# Output of a DFT surrogate for known or invented materials (not calculations)

Within ML-r2SCAN, a neutral V_Fe center in Fe2Hf in P6_3/mmc (Fe-rich) is found to have a defect formation energy of 2.72 eV.

Within ML-r2SCAN, Sc2Te in P6_3/mmc is found to have a compression modulus of 68 GPa.

Within ML-r2SCAN, Mn4CuS8 in F-43m is found to have a compression modulus of 64 GPa.

a (01-12)-oriented Bi2Ag3K2Rb surface in R-3m was studied in ML-r2SCAN, where its E_surf equals 0.31 J/m^2.